{"formula": "SeO2", "sg": "C2/m", "case": "neutral missing selenium atom (v_Se), at the Se-rich extreme", "xc": "ML-r2SCAN+rVV10", "formation energy E_f [eV]": 3.57}